# A fitted model's guesses for possibly hypothetical materials (not first-principles results)

formula; space group; system; method; remark; result
InMg9N17Si3W3; P-43m; temperature: 300; ML-r2SCAN; -; κL (avg., isotopically pure, 300 K, r2SCAN-BTE) 35 W m-1 K-1
BeCsHoTe3; Cmcm; (010) surface plane; ML-r2SCAN+rVV10; 4f levels left out; E_vac − E_VBM 2.62 eV